Estimated by a model fitted to DFT

| formula | method | remark | ideal work of separation [J/m2] |
|---|---|---|---|
| tetragonal CuGaS2 (101)/cubic PbTe (110) interface | ML-predicted r2SCAN+rVV10 | - | 0.65 |
| bcc Ta (111)/orthorhombic Fe3C (010) interface | ML-predicted r2SCAN+rVV10 | - | 4.86 |
| monoclinic TaSb2 (001)/monoclinic MgGeO3 (110) interface | ML-predicted r2SCAN+rVV10 | this method failed a lab check: work of separation | 1.29 |
| WC-type MoP (10-10)/tetragonal CdZnTe2 (001) [zincblende (100)] interface | ML-predicted r2SCAN+rVV10 | this method failed a lab check: work of separation | 0.73 |
| defect chalcopyrite ZnIn2Te4 (100)/cubic BaS (100) interface | ML-predicted r2SCAN+rVV10 | - | 0.34 |
| Ni(111) on Ta-ended Ta2N(10−11) (ε-Fe2N structure) | ML-predicted r2SCAN+rVV10 | this method has passed no lab check, and failed one on pairs that react | 4.74 |
| P-62m TaN(10-10) on P-6m2 ZrTe(10-11) | ML-predicted r2SCAN+rVV10 | - | 4.29 |
| monoclinic Pt3Si (10-1)/orthorhombic LaScO3 (001) interface | ML-predicted r2SCAN+rVV10 | this method failed a lab check: work of separation | 1.76 |
| Cmcm TiSi2(001) on P42/mnm MnF2(110) | ML-predicted r2SCAN+rVV10 | this method failed a lab check: work of separation | 0.89 |
| tetragonal CuInS2 (110)/cubic ScPtSb (110) interface | ML-predicted r2SCAN+rVV10 | - | 1.29 |
| tetragonal MnPd (110)/tetragonal YPO4 (100) interface | ML-predicted r2SCAN+rVV10 | this method failed a lab check: work of separation | 0.79 |
| cubic LaCd (100)/wurtzite-stannite Cu2MgSiSe4 (010) interface | ML-predicted r2SCAN+rVV10 | this method failed a lab check: work of separation | 1.99 |
| A15 Nb3Au (110)/cubic RuAl (110) interface | ML-predicted r2SCAN+rVV10 | - | 4.87 |
| rutile RuO2 (110)/trigonal Ag2F (10-10) interface | ML-predicted r2SCAN+rVV10 | - | 1.24 |
| Fd-3m MgCu2(111) on P6/mmm NdGa2(0001) | ML-predicted r2SCAN+rVV10 | - | 2.64 |
| Ir (001)/AlF3 (01−12) | ML-predicted r2SCAN+rVV10 | this method failed a lab check: a work of adhesion's change between two substrates | 0.44 |
| Ce (001)/SrHfO3 (001) | ML-predicted r2SCAN+rVV10 | this method failed a lab check: a work of adhesion's change between two substrates | 1.8 |
| orthorhombic ScAlN2 (100) [wurtzite (11-20)]/tetragonal Ba2CaWO6 (101) interface | ML-predicted r2SCAN+rVV10 | - | 1.91 |
| bcc Na (111)/ε-ZnO2H2 (001) interface | ML-predicted r2SCAN+rVV10 | this method failed a lab check: work of separation | 1.04 |
| L21 Co2MnAl (100)/defect chalcopyrite ZnIn2Se4 (100) interface | ML-predicted r2SCAN+rVV10 | this method failed a lab check: work of separation | 1.89 |
| monoclinic Sr2B2O5 (001)/orthorhombic GdAlO3 (100) interface | ML-predicted r2SCAN+rVV10 | - | 1.73 |
| cubic LaZn (110)/hexagonal Nb3Te4 (10-10) interface | ML-predicted r2SCAN+rVV10 | - | 1.7 |
| Cu (111)/LiCl (110) | ML-predicted r2SCAN+rVV10 | this method failed a lab check: a work of adhesion's change between two substrates | 0.53 |
| cubic TbHg (110)/rhombohedral KPrS2 (10-14) interface | ML-predicted r2SCAN+rVV10 | this method failed a lab check: work of separation | 0.98 |